Machine-learning estimates, not calculations

formula  space group  system  functional  remark  result
ordered Hf0.5Zr0.5O2  Pc, No. 7  defect pair of a Ba-on-Hf substitution and a Zr-site vacancy (Ba_Hf–V_Zr), chemically ordered alloy  estimated HSE06  -  complex binding energy (energy cost of separating the pair) for Ba_Hf^{×} + V_Zr′ -> (Ba_Hf-V_Zr)′ 2.29 eV
AlN  -  defect pair of an In-on-Al substitution and a Ti-on-Al substitution (In_Al–Ti_Al)  ML-HSE06  -  complex binding energy (energy cost of separating the pair) for neutral pair from neutral constituents 0.03 eV
GaN  -  defect pair of a Mn-on-Ga substitution and a W-on-Ga substitution (Mn_Ga–W_Ga)  ML-estimated HSE06  shallow levels aren't counted  charge-state transition level (+/0) under the CBM 0.76 eV
CuAu-I ordered InGaAs2  P-4m2  P on In's site next to Ta on Ga's site, an ordered alloy  ML-estimated HSE06  -  complex binding energy (energy cost of separating the pair) for neutral pair from neutral constituents 0.45 eV
ceria (CeO2)  Fm-3m  K on Ce's site next to interstitial Li  estimated HSE06  shallow levels aren't counted  charge-state transition level (+/0) referenced to the VBM 0.6 eV
beta-N4Si3  -  defect pair of a Ba-on-Si substitution and a Sc-on-Si substitution (Ba_Si–Sc_Si)  surrogate HSE06  -  complex binding energy (energy cost of separating the pair) for Ba_Si^{•} + Sc_Si′ -> (Ba_Si-Sc_Si)^{×} 0.97 eV
corundum Al2O3  -  diffusion of interstitial Ni, charge state +3  surrogate HSE06  -  migration barrier 3.2 eV
bixbyite In2O3  Ia-3  B on In's site next to C on O's site  estimated HSE06  -  complex binding energy (energy cost of separating the pair) for B_In^{×} + C_O^{••••••} -> (B_In-C_O)^{••••••} 2.45 eV
InP  F-43m  K migration by the interstitial mechanism, zinc-blende, charge +1  estimated r2SCAN  -  migration barrier 1.18 eV
zinc-blende Si0.5Ge0.5  -  defect pair of an In-on-Ge substitution and a H interstitial (In_Ge–H_i), chemically ordered alloy  ML-estimated HSE06  -  complex binding energy (energy cost of separating the pair) for In_Ge′ + H_i^{•} -> (In_Ge-H_i)^{×} 0.72 eV
C  Fd-3m, No. 227  defect pair of substitutional B and a F interstitial (B_C–F_i)  ML-predicted HSE06  -  complex binding energy (energy cost of separating the pair) for B_C′ + F_i′ + h⁺ -> (B_C-F_i)′ 0.28 eV
4H-CSi  -  diffusion of Si-site Lu via Si vacancies, charge state +3  surrogate r2SCAN  -  migration barrier 4.81 eV
Si  -  defect pair of substitutional Au and a N interstitial (Au_Si–N_i)  estimated HSE06  -  complex binding energy (energy cost of separating the pair) for Au_Si′ + N_i^{×} -> (Au_Si-N_i)′ 1.41 eV
MgO  -  defect pair of an In-on-Mg substitution and a Mn-on-Mg substitution (In_Mg–Mn_Mg)  surrogate HSE06  -  complex binding energy (energy cost of separating the pair) for In_Mg^{×} + Mn_Mg′ -> (In_Mg-Mn_Mg)′ 0.45 eV
rutile O2Sn  P42/mnm, No. 136  defect pair of a Zn-on-Sn substitution and a C interstitial (Zn_Sn–C_i)  ML-predicted HSE06  -  complex binding energy (energy cost of separating the pair) for Zn_Sn′′ + C_i^{••••} -> (Zn_Sn-C_i)^{••} 4.89 eV
cuprite Cu2O  -  diffusion of interstitial Ni, charge state +2  ML-estimated r2SCAN  -  migration barrier 0.77 eV
hexagonal La2O3  P-3m1  C on La's site next to Zn on La's site  estimated HSE06  shallow levels aren't counted  charge-state transition level (4+/3+) referenced to the VBM 0.4 eV
zinc-blende SZn  F-43m, No. 216  defect pair of a Ca-on-Zn substitution and a Cr interstitial (Ca_Zn–Cr_i)  ML-estimated HSE06  shallow levels aren't counted  charge-state transition level (+/0) referenced to the VBM 2.23 eV
sinoite (N2OSi2)  -  defect pair of a Mg-on-Si substitution and antisite O on the N sublattice (Mg_Si–O_N)  ML-predicted HSE06  shallow levels aren't counted  charge-state transition level (-/3-) under the CBM 0.26 eV
AlAs  -  diffusion of interstitial He, charge state 0  ML-estimated r2SCAN  -  migration barrier 0.83 eV
c-AsB  -  defect pair of a Cl-on-As substitution and a F interstitial (Cl_As–F_i)  estimated HSE06  shallow levels aren't counted  charge-state transition level (0/-) referenced to the VBM 1.7 eV
monoclinic HfO2  P21/c, No. 14  defect pair of a Lu-on-Hf substitution and the O self-interstitial (Lu_Hf–O_i)  estimated HSE06  shallow levels aren't counted  charge-state transition level (+/0) referenced to the VBM 1.19 eV
rhombohedral AlLaO3  R-3c, No. 167  defect pair of an As-on-O substitution and a Nb-on-Al substitution (As_O–Nb_Al)  ML-estimated HSE06  -  complex binding energy (energy cost of separating the pair) for neutral pair from neutral constituents 2.62 eV
zircon (O4SiZr)  -  defect pair of a Re-on-Zr substitution and an O-site vacancy (Re_Zr–V_O)  ML-predicted HSE06  -  complex binding energy (energy cost of separating the pair) for Fermi energy at mid-gap 0.6 eV